Output of a DFT surrogate for possibly hypothetical materials.

CuMg2NiO4 (space group Imma, orthorhombic) was studied in ML-HSE06 hybrid DFT, where its estimated band gap equals 2.68 eV.

ML WSi2N4 contacted by CoSi2(111) was studied in ML-r²SCAN+rVV10, where its unrelaxed work of separation equals 0.34 J/m².

The (114) surface of Mg8Pd2Au (space group Immm) was studied in ML-r2SCAN meta-GGA, where its surface energy equals 0.97 J/m².

Within ML-r2SCAN meta-GGA, amorphous W84Hf16 (remark: a learned potential made the glass) is found to have a formation energy of 0.36 eV/atom.

GdGe26Si26Bi (0001) (space group R3m, rhombohedral) was studied in ML-r²SCAN+rVV10, where its surface energy equals 1.32 J/m².

the a-Ta0.9Sc0.1O2.4–4H-SiC interface was studied in ML-r²SCAN with hybrid band edges (remark: a learned potential made the glass; this method failed a lab check), where its electron barrier equals 0.37 eV.

Ca3In2N4 (space group C2/c, monoclinic) was studied in ML-r2SCAN meta-GGA, where its estimated band gap equals 1.41 eV.

a-Ge19Se26S55 was studied in ML-r²SCAN+rVV10 (remark: a learned potential made the glass), where its formation energy equals -0.12 eV/atom.